ML estimates for known or invented materials (not first-principles results)

ML-r²SCAN+rVV10 gives amorphous Si23.1B9P2.4O65.6 (remark: a learned potential made the glass) a Young's modulus of 50.2 GPa.
ML-r²SCAN+rVV10 gives amorphous Sn82S18 oxide (remark: a learned potential made the glass) a Young's modulus of 100 GPa.
ML-r²SCAN+rVV10 gives amorphous Si19.9Y12.9Ca8.7O39.8N18.7 (remark: a learned potential made the glass) a Young's modulus of 107 GPa.
ML-r²SCAN+rVV10 predicts that amorphous In20.6Hf16.2O63.2 (remark: a learned potential made the glass) has a Young's modulus of 122 GPa.
ML-DFT (r2SCAN) gives amorphous TaHfZrP (atomic ratio Ta:Hf:Zr:P = 50:25:14:11) (remark: a learned potential made the glass; the modulus is about 15% above a fully relaxed glass's) a Young's modulus of 125 GPa.
ML-r²SCAN+rVV10 predicts that amorphous Hf19Zr13Si1.3O66.7 (remark: a learned potential made the glass) has a Young's modulus of 143 GPa.
ML-DFT (r2SCAN) gives amorphous W57Mg40Ta3 (remark: a learned potential made the glass; the modulus is about 15% above a fully relaxed glass's) a Young's modulus of 108 GPa.
ML-r²SCAN+rVV10 predicts that amorphous Zr20.8Al8Sn5.9O65.3 (remark: a learned potential made the glass) has a Young's modulus of 140 GPa.
ML-r²SCAN+rVV10 predicts that amorphous Sn51In36Ge13 oxide (remark: a learned potential made the glass) has a Young's modulus of 114 GPa.
ML-r²SCAN+rVV10 predicts that amorphous Hf23.3Al9.5Sc2.5O64.7 (remark: a learned potential made the glass) has a Young's modulus of 153 GPa.
ML-DFT (r2SCAN) predicts that amorphous Fe80Al10Li10 (remark: a learned potential made the glass; the modulus is about 15% above a fully relaxed glass's) has a Young's modulus of 122 GPa.
ML-r²SCAN+rVV10 predicts that amorphous Si71Al29 oxynitride with 24% N (remark: a learned potential made the glass) has a Young's modulus of 122 GPa.
ML-r²SCAN+rVV10 gives amorphous Sr74Co26 oxide (remark: a learned potential made the glass) a Young's modulus of 55 GPa.
ML-r²SCAN+rVV10 gives amorphous tellurium (mass density 3.289 g cm⁻³) (remark: a learned potential made the glass) a Young's modulus of 54 GPa.
ML-r²SCAN+rVV10 predicts that amorphous SiB0.657C0.886N0.314 (mass density 2.071 g cm⁻³) (remark: a learned potential made the glass) has a Young's modulus of 145 GPa.
ML-r²SCAN+rVV10 predicts that amorphous In15Si14.3Ta5.6O65.1 (remark: a learned potential made the glass) has a Young's modulus of 85 GPa.